Predictions of a model fitted to DFT for possibly hypothetical materials (not calculations)

* Ga4Te3S [P63/mmc]: ML-r2SCAN+rVV10 estimated band gap 0.72 eV
* Er2Pt on 3C-SiC(110): ML-DFT-r2SCAN interface energy 1.56 J/m²
* Mg8B5N10Br [Imma], N on B's site, in the growth that favours it most: ML-r2SCAN with HSE06 band edges (remark: further charges may be stable) formation energy with Fermi level in mid gap 3.75 eV
* Mn3 S1 Se2 [No. 178], (10-12) face: ML-DFT-r2SCAN ionization energy 5.18 eV
* I4_1/amd TiO2 (101)/Pmmn Ag3Sn (001) junction: ML-r2SCAN+rVV10 (remark: this method failed a lab check) work of separation 0.66 J/m²
* amorphous In58W22La20 oxide: ML-r2SCAN+rVV10 (remark: a learned potential made the glass) formation energy -2.32 eV/atom
* Al1 Ni1 Sb1 [No. 216]: ML-r2SCAN+rVV10 bulk modulus 117 GPa
* Hf1 N8 Sc3 Zr3 [No. 166]: ML-DFT-r2SCAN plasma frequency 3.82 eV
* O3 Se1 W2 [No. 187]: ML-DFT-HSE06 electronic permittivity 8.6
* Be3Zr/HfO2 gate stack: ML-DFT-r2SCAN (remark: a learned potential made the glass; this method failed a lab check) effective work function 3.56 eV
* Ni6HfSi [P4/mmm], (112) surface: ML-DFT-r2SCAN adsorption energy of H2O by r2SCAN -0.96 eV
* Lu5Si3 on Si(001), with segregated Ga: ML-DFT-r2SCAN interface energy 0.78 J/m²
* Ni1 O2 Zn1 [No. 61], (100) face: ML-DFT-r2SCAN ionization energy 5.05 eV
* a-Si-Ti-O (cation ratio Si:Ti = 88:12): ML-DFT-r2SCAN (remark: a learned potential made the glass) estimated gap with tail states 4.03 eV
* Ni2Ga3 deposited on 4H-SiC (0001): ML-r2SCAN with HSE06 band edges (remark: this method failed a lab check) electron barrier 1.30 eV
* Ba2 O4 Zr1 [No. 139], F_O: ML-DFT-HSE06 (remark: further charges may be stable) transition level above valence band (+1/0) 4.67 eV